# Estimates from a network trained on simulations for materials that may not exist

## TbAlF6 in Fm-3m, no. 225
ML-DFT-r2SCAN results
r2SCAN electronic dielectric constant: 1.93

## Mg4MnSe5 in I-4
ML-DFT-HSE06 results
high-frequency dielectric constant: 4.40

## RbAg11Au3F21 in P21/c, no. 14
ML-DFT-HSE06 results
high-frequency dielectric constant: 3.26

## K3Ta(O2)4 in I-42m, no. 121
ML-DFT-HSE06 results
high-frequency dielectric constant: 2.52